| Crystal | Theory | Interfacial energy per unit area (γ_int) [J/m2] |
|---|---|---|
| YCu5/indium phosphide (110) interface | ML-r2SCAN | 0.03 |
| Ir on Ga2AsSb(001) | ML-r2SCAN | 0.68 |
| Hf5Si3/SiGe (110) interface | ML-r2SCAN | 0.96 |
| Ag3In/zinc sulfide (110) interface | ML-r2SCAN | 0.66 |
| trivanadium silicide/aluminum nitride (000-1) interface | ML-r2SCAN | 2.46 |
| TiNi2Ga on ZnTe(001) | ML-r2SCAN | 0.82 |
| Pd5B2/gallium arsenide (100) interface | ML-r2SCAN | 0.64 |
| lutetium diboride/boron arsenide (110) interface | ML-r2SCAN | 1.45 |
| Hf3Rh5/gallium nitride (0001) interface | ML-r2SCAN | 1.65 |
| dizirconium silicide/β-Ga2O3 (-201) interface | ML-r2SCAN | -3.48 |
| WB2 on GaN(10-10) | ML-r2SCAN | 1.96 |
| ZrVSi/silicon (100) interface | ML-r2SCAN | 0.81 |
| ScNi2Ga/germanium (110) interface | ML-r2SCAN | 0.10 |
| YPt2/CdZnTe2 (001) interface | ML-r2SCAN | 0.30 |
| TiPt3/O-terminated diamond (111) interface | ML-r2SCAN | -3.39 |
| Be5Au/aluminum nitride (10-10) interface | ML-r2SCAN | 1.53 |
| TaNi2/cadmium sulfide (0001) interface | ML-r2SCAN | 0.69 |
| ScRe2/6H-SiC (0001) interface | ML-r2SCAN | 0.82 |
| palladium ditelluride/aluminum nitride (10-10) interface | ML-r2SCAN | 2.05 |
| IrGa on In2AsP(110) | ML-r2SCAN | 0.67 |
| Au2Pb on Si(111), with segregated F | ML-r2SCAN | -0.71 |
| YGa2/CdZnTe2 (001) interface | ML-r2SCAN | -0.04 |
| Zr5Ge3/zinc sulfide (110) interface | ML-r2SCAN | -0.06 |
| Pd2B/germanium (111) interface | ML-r2SCAN | 0.19 |